A fitted model's guesses for known or invented materials (not simulated directly):

ML-r²SCAN shifted to the HSE06 gap run on monoclinic Cl4 O1 Sm2 (C2/c) (remark: 4f levels left out) finished: estimated E_onset − Eg = 0.13 eV
ML-r2SCAN run on NbCu2 (Cmme) finished: cohesive energy (E_coh) = 4.7 eV per atom
ML-r2SCAN run on tetragonal C2 Co1 Mn1 Y1 (I-4m2) finished: VLT (10 nm film) = 29 %
ML-r2SCAN run on rhombohedral Mg2 Ni9 Sr1 (R-3m) finished: sound velocity vT (shear mode) = 3.1 km/s